Read every value below as a machine-learned estimate of what the stated method would give, not as a calculation or measurement. Some random noise has been added.

At the surrogate HSE06 level, the neutral-state binding energy for monolayer WS2 containing the Sc-on-W substitution and Au on the W sublattice as nearest neighbours is about 1.22 eV.
The surrogate HSE06 result for the binding energy (neutral pair relative to its separate neutral parts, positive if bound) of a complex of an extra N atom between lattice sites and Mn at an interstitial site at nearest-neighbour separation in hexagonal La2O3 is 4.9 eV.
Surrogate HSE06 puts the pair binding strength (energy by which the neutral pair lies below its separate neutral constituents) for a single Sn vacancy and an interstitial Cu atom in adjacent positions in the SnO2 (P42/mnm) lattice at about 7.7 eV.
With surrogate HSE06, the binding energy (energy released when two neutral defects form a neutral pair) for substitutional Se on the As site and the Sb_In substitutional defect side by side in In0.5Ga0.5As, with In and Ga in alternate (001) planes (the real alloy is mostly random) is -0.10 eV.
Q: What is the surrogate HSE06 complex binding energy (sum of the two neutral formation energies minus that of the neutral pair) for the nearest-neighbour pair of the Re-on-Zr substitution and one vanadium atom in place of a host Si atom in ZrSiO4? A: 4.28 eV.
